Estimated by a model fitted to DFT

We ran ML-predicted r2SCAN+rVV10 on Pm-3m AuZn(100) on P6422 TaSi2(0001) and found that its work of separation (WoS) is 2.67 J/m2.
We ran ML-predicted r2SCAN+rVV10 on a nickel monosilicide (111)/YCuS2(100) stack (remark: this method failed a lab check: work of separation) and found that its work of separation (WoS) is 1.35 J/m2.
We ran ML-predicted r2SCAN+rVV10 on an AuSn4(110)/HfRu(110) stack and found that its work of separation (WoS) is 2.59 J/m2.
We ran ML-predicted r2SCAN+rVV10 on a nickel(110)/Pt3Te4(0001) stack and found that its work of separation (WoS) is 2.42 J/m2.
When a MgPSe3(0001)/tin diselenide (0001) stack is calculated with ML-predicted r2SCAN+rVV10, the work of separation (WoS) is 0.24 J/m2.
We ran ML-predicted r2SCAN+rVV10 on Im-3 CoSb3(110) on R-3m Sr2NBr(10-11) and found that its work of separation (WoS) is 1.24 J/m2.
When a hafnium monosilicide (001)/dititanium nitride (111) stack is calculated with ML-predicted r2SCAN+rVV10, the work of separation (WoS) is 3.17 J/m2.
When a Pt3Sn(111)/Si-terminated titanium silicon carbide (0001) stack is calculated with ML-predicted r2SCAN+rVV10 (remark: this method has passed no lab check, and failed one on pairs that react), the interfacial cleavage energy is 3.66 J/m2.
When a TmAu(111)/holmium monotelluride (100) stack is calculated with ML-predicted r2SCAN+rVV10, the work of separation (WoS) is 1.54 J/m2.
When a Co2Al9(001)/tantalum carbide (100) stack is calculated with ML-predicted r2SCAN+rVV10, the work of separation (WoS) is 2.27 J/m2.
We ran ML-predicted r2SCAN+rVV10 on a SrNb4O6(001)/vanadium monoboride (010) stack and found that its work of separation (WoS) is 4.3 J/m2.
When a SrSn(001)/BiCuS2(001) stack is calculated with ML-predicted r2SCAN+rVV10 (remark: this method failed a lab check: work of separation), the work of separation (WoS) is 1.05 J/m2.
We ran ML-predicted r2SCAN+rVV10 on an YPt3(100)/tin(101) stack and found that its work of separation (WoS) is 3.31 J/m2.
When a titanium hydride (101)/nickel monoaluminide (111) stack is calculated with ML-predicted r2SCAN+rVV10, the work of separation (WoS) is 2.71 J/m2.
When a lutetium(0001)/rubidium hexachlorotellurate (100) stack is calculated with ML-predicted r2SCAN+rVV10 (remark: this method failed a lab check: work of separation), the work of separation (WoS) is 0.89 J/m2.
When a Ta3S2(010)/PrHg(110) stack is calculated with ML-predicted r2SCAN+rVV10, the work of separation (WoS) is 1.41 J/m2.
When V(110) on TiSi2(001) (C49 structure) is calculated with ML-predicted r2SCAN+rVV10 (remark: this method has passed no lab check, and failed one on pairs that react), the interfacial cleavage energy is 4.16 J/m2.
We ran ML-predicted r2SCAN+rVV10 on a praseodymium hexaboride (111)/potassium arsenide (10-10) stack (remark: this method failed a lab check: work of separation) and found that its work of separation (WoS) is 0.75 J/m2.
When a diiridium phosphide (111)/Bi4O7(100) stack is calculated with ML-predicted r2SCAN+rVV10 (remark: this method failed a lab check: work of separation), the work of separation (WoS) is 1.62 J/m2.
When a niobium-tin(110)/BiAlO3(11-20) stack is calculated with ML-predicted r2SCAN+rVV10 (remark: this method failed a lab check: work of separation), the work of separation (WoS) is 3.93 J/m2.
We ran ML-predicted r2SCAN+rVV10 on a hexagonal boron nitride (0001)/lead tetrafluoride (001) stack and found that its work of separation (WoS) is 0.42 J/m2.
When R-3m PdCoO2(01-12) on Fm-3m Cs2GeF6(111) is calculated with ML-predicted r2SCAN+rVV10 (remark: this method failed a lab check: work of separation), the work of separation (WoS) is 0.33 J/m2.
We ran ML-predicted r2SCAN+rVV10 on Imm2 Cu2SnTe3(101) on I4/mmm Gd2BiO2(001) and found that its work of separation (WoS) is 1.6 J/m2.
We ran ML-predicted r2SCAN+rVV10 on an YMg(100)/strontium metaantimonate (10-12) stack (remark: this method failed a lab check: work of separation) and found that its work of separation (WoS) is 4.11 J/m2.
We ran ML-predicted r2SCAN+rVV10 on a CoGa(110)/lanthanum yttrium oxide (100) stack (remark: this method failed a lab check: work of separation) and found that its work of separation (WoS) is 1.11 J/m2.
When a protactinium(110)/lithium bromide (110) stack is calculated with ML-predicted r2SCAN+rVV10 (remark: this method failed a lab check: work of separation), the work of separation (WoS) is 0.92 J/m2.
When I4/mcm Mo5Si3(110) on P4/mmm FePd(001) is calculated with ML-predicted r2SCAN+rVV10, the work of separation (WoS) is 5.09 J/m2.
We ran ML-predicted r2SCAN+rVV10 on a BaNbO3(100)/barium trisulfide (100) stack (remark: this method failed a lab check: work of separation) and found that its work of separation (WoS) is 1.53 J/m2.
We ran ML-predicted r2SCAN+rVV10 on a TbHg(100)/iron platinum (101) stack and found that its work of separation (WoS) is 3.4 J/m2.
When Ca(111) on TaB(101) (CrB structure) is calculated with ML-predicted r2SCAN+rVV10 (remark: this method has passed no lab check, and failed one on pairs that react), the interfacial cleavage energy is 2.3 J/m2.
When a molybdenum digermanide (100)/Cu2ZnGeTe4(001) stack is calculated with ML-predicted r2SCAN+rVV10 (remark: this method failed a lab check: work of separation), the work of separation (WoS) is 1.43 J/m2.
When an AgMg(110)/ε-TaN-type tantalum nitride (10−11) stack is calculated with ML-predicted r2SCAN+rVV10 (remark: this method has passed no lab check, and failed one on pairs that react), the interfacial cleavage energy is 2.21 J/m2.